# Estimates from a network trained on simulations (not simulated directly)

[ML-HSE] orthorhombic Cs3Mg2Mn2Br14 (No. 38): predicted band gap = 0.13 eV
[ML-HSE] monoclinic SrCu2F8 (No. 12): predicted band gap = 3.20 eV
[ML-HSE] tetragonal Co2NiC3Se3 (No. 115): predicted band gap = 0.00 eV
[ML-HSE] monoclinic Cs2V2O5 (No. 12): predicted band gap = 2.80 eV
[ML-HSE] CdIn4N4S (R3m): predicted band gap = 0.58 eV
[ML-HSE] V(SO4)F3 (Pbcn): predicted band gap = 3.47 eV
[ML-HSE] orthorhombic C5H5FIN (No. 29): predicted band gap = 4.00 eV
[ML-HSE] triclinic Sr(N2)2 (No. 2): predicted band gap = 0.11 eV
[ML-HSE] KRbNi2O4 (C2/m): predicted band gap = 2.69 eV
[ML-HSE] monoclinic Sr5La5P5Se2O3 (No. 4): predicted band gap = 1.43 eV
[ML-G0W0 with spin-orbit coupling] orthorhombic Rb3LiCd2Si2Se8 (No. 31): predicted band gap = 3.64 eV
[ML-HSE06 with spin-orbit coupling] tetragonal Ge2Si (No. 111): predicted band gap = 0.90 eV
[ML-HSE] trigonal Ag2GeSeO6 (No. 163): predicted band gap = 1.62 eV
[ML-HSE] C15H22N2 (P21): predicted band gap = 4.73 eV
[ML-HSE] trigonal Ca18ScLu17Se18S27 (No. 156): predicted band gap = 2.40 eV
[ML-HSE] orthorhombic RbLu2Se6 (No. 71): predicted band gap = 0.00 eV
[ML-HSE] Y3AlIn4Au2S10 (Pmmn): predicted band gap = 0.98 eV
[ML-HSE] HfTa4SiAg2O15 (R-3): predicted band gap = 4.25 eV
[ML-HSE] tetragonal LiNa2VS4 (No. 111): predicted band gap = 2.67 eV
[ML-HSE] KInH4 (Pnma): predicted band gap = 5.48 eV
[ML-DD-r²SCANH with spin-orbit coupling] trigonal AlSi8C8N (No. 156): predicted band gap = 2.79 eV
[ML-evGW0] monoclinic BiNb2O7 (No. 9): predicted band gap = 2.73 eV
[ML-HSE] monoclinic NiScO2 (No. 12): predicted band gap = 2.81 eV
[ML-HSE] orthorhombic fluorine (No. 64): predicted band gap = 6.23 eV